Surrogate-model predictions

Calculations on C15 YPt2(110) on cubic ZrMo2(110) with ML-predicted r²SCAN+rVV10 yield a W_sep of 4.6 J/m2.

With ML-predicted r²SCAN+rVV10, we obtain for rock-salt NaH(100) on scheelite-type HfGeO4(001) a W_sep of 0.8 J/m2.

Calculations on hexagonal VB2(10-11) on orthorhombic CoGe2(201) with ML-predicted r²SCAN+rVV10 yield a W_sep of 2.9 J/m2.

With ML-predicted r²SCAN+rVV10, we obtain for hexagonal NbAu2(10-10) on orthorhombic ThS2(001) (remark: this method failed a lab check: work of separation) a W_sep of 2.2 J/m2.

Calculations on β-Mo2N(001) on rock-salt LiI(100) with ML-predicted r²SCAN+rVV10 (remark: this method failed a lab check: work of separation) yield a W_sep of 0.7 J/m2.

With ML-predicted r²SCAN+rVV10, we obtain for marcasite-type NiSb2(101) on cubic PbSe(100) (remark: this method failed a lab check: work of separation) a W_sep of 0.7 J/m2.

With ML-predicted r²SCAN+rVV10, we obtain for P-3m1 Sc2C(0001) on Pnma Ni3B(010) a W_sep of 4 J/m2.

With ML-predicted r²SCAN+rVV10, we obtain for trigonal Ta2C(0001) on WC-type ZrTe(10-10) a W_sep of 2.2 J/m2.